# Values estimated by a neural network (not calculations)

ML-r2SCAN predicts that a (11-23)-oriented PaSc3Os4 surface (R3) has a specific surface energy of 1.96 J m⁻². ML-r2SCAN gives the (011) surface of MgSeO4 (Cmcm) a specific surface energy of 0.55 J m⁻². ML-r2SCAN+rVV10 predicts that a (110)-oriented PN9O surface (P21/c) has a specific surface energy of 0.12 J m⁻². ML-r2SCAN predicts that a (010)-oriented Sn7SiO16 surface (Immm) has a specific surface energy of 1.23 J m⁻². ML-r2SCAN+rVV10 gives the (103) surface of MgTl2S4 (I-4) a specific surface energy of 0.55 J m⁻². ML-r2SCAN+rVV10 gives the (112) surface of TlAcS2 (P4/mmm) a specific surface energy of 0.53 J m⁻². ML-r2SCAN predicts that the (110) surface of SCr4P2 (P42/mnm) has a specific surface energy of 1.04 J m⁻². ML-r2SCAN+rVV10 gives a (110)-oriented ZnSi2As2Se2 surface (P-42m) a specific surface energy of 0.74 J m⁻². ML-r2SCAN gives the (110) surface of Cs2MnTe2 (Ibam) a specific surface energy of 0.15 J m⁻². ML-r2SCAN+rVV10 gives the (0001) surface plane of sodium hexabromorhenate(IV) (P-31m) a specific surface energy of 0.10 J m⁻². ML-r2SCAN+rVV10 predicts that the (010) surface of BeIn2 (Cmmm) has a specific surface energy of 0.55 J m⁻². ML-PBEsol gives a (11-26)-oriented TaAs6O12 surface (R-3) a specific surface energy of 0.09 J m⁻². ML-r2SCAN predicts that a (100)-oriented MgGa surface (Fd-3m) has a specific surface energy of 0.68 J m⁻². ML-r2SCAN gives a (-111)-oriented Y5Si2 surface (P1) a specific surface energy of 1.15 J m⁻². ML-r2SCAN+rVV10 predicts that the (011) surface of BiN2F5 (Immm) has a specific surface energy of 0.12 J m⁻². ML-r2SCAN gives the (0001) surface of Hf2TiN3 (P63/mmc) a specific surface energy of 2.51 J m⁻². ML-r2SCAN predicts that a (101)-oriented NiV2S4 surface (C2/m) has a specific surface energy of 0.52 J m⁻². ML-r2SCAN predicts that the (0001) surface of Zr5Sb3P (P63/mcm) has a specific surface energy of 1.24 J m⁻². ML-r2SCAN+rVV10 gives a (100)-oriented Cs4Sr2In9Cl29 surface (P-1) a specific surface energy of 0.19 J m⁻². ML-r2SCAN predicts that a (01-18)-oriented Ti3Mo4C7 surface (R-3m) has a specific surface energy of 2.83 J m⁻². ML-r2SCAN gives a (121)-oriented Gd2NF3 surface (Ibam) a specific surface energy of 0.74 J m⁻². ML-r2SCAN predicts that the (201) surface of LiNdHfO4 (P4/nmm) has a specific surface energy of 1.10 J m⁻². ML-r2SCAN gives a (010)-oriented NaGaSiSe4 surface (Pc) a specific surface energy of 0.25 J m⁻². ML-r2SCAN gives a (201)-oriented NaLiZrSe3 surface (P21/m) a specific surface energy of 0.36 J m⁻².